Crystal & Space group & Theory & Bulk modulus [GPa] \\
\hline
FeOsSb4 & P21/c & ML-r2SCAN meta-GGA & 104 \\